Wherever a method is named below, the value is a machine-learned estimate of what it would give, not a calculation or measurement. Some random noise has been added.

Result for the F interstitial and Bi at a site normally held by Ge on neighbouring sites in germanium, surrogate HSE06 level, binding energy (neutral pair relative to its separate neutral parts, positive if bound): 1.2 eV.
Surrogate HSE06 | a single Li atom replacing Si with the Ta interstitial as its nearest neighbour in SiGe | defect binding energy (pair and separate parts all uncharged, positive means bound) | 2.64 eV
As for a single Hf atom replacing Ge and substitutional Sn on the Ge site in adjacent positions in the Ge (Fd-3m) lattice, the neutral binding energy (referenced to the two isolated neutral defects, positive if pairing is favoured) with surrogate HSE06 comes out at 0.44 eV.
As for the Se2MgV cluster in germanium (remark: all defects neutral), the total vacancy-dopant binding energy with surrogate HSE06 comes out at 5.79 eV.
For the binding energy for Sr at a site normally held by Si directly beside substitutional Ba on the Si site in silicon (remark: all defects neutral), the surrogate HSE06 value is 2.6 eV.
We consider an interstitial Au atom with an interstitial N atom as its nearest neighbour in Ge (Fd-3m), for which the surrogate HSE06 neutral complex binding energy is 1.56 eV.
We report the surrogate HSE06 binding energy (drop in energy from two distant neutral defects to one neutral pair) for substitutional Sr on the Si site and F substituting for Si in adjacent positions in the SiGe, ordered as zinc blende (the real alloy is random) lattice as 2.4 eV.
Surrogate HSE06 binding energy (cost of moving the two defects far apart, all species neutral) for an extra W atom between lattice sites taken up by a vacant lattice site in silicon: 3.06 eV.
In the surrogate HSE06 description of the complex formed when an interstitial Mn atom joins a cluster of three Al substituted next to a vacancy in Ge (Fd-3m) (remark: all defects neutral), the incremental interstitial binding energy is 3.1 eV.
Using surrogate HSE06, we find that the pair binding energy for the Pd-on-Si substitution and Ta substituting for Si on neighbouring sites in SiGe (F-43m) (remark: all defects neutral) is about 2.03 eV.
We consider one O atom in an interstitial position in the first coordination shell of interstitial Mn in SiGe, ordered as zinc blende (the real alloy is random), for which the surrogate HSE06 defect-pair binding energy (all species neutral, positive for attraction) is about 0.7 eV.
Surrogate HSE06 interstitial detachment energy (cost of moving the added interstitial far from the cluster, all species neutral) for the Pt interstitial added to a vacancy whose nearest neighbours include three S in germanium: 1.9 eV.
With surrogate HSE06, the neutral-pair binding energy for the Sr_Si substitutional defect in the first coordination shell of a single Cu interstitial in Si is 2.6 eV.
Here the interstitial-to-cluster binding energy for Ge containing an extra Ru atom between lattice sites attached to the BV complex (remark: all defects neutral) is given by surrogate HSE06 as 4.68 eV.
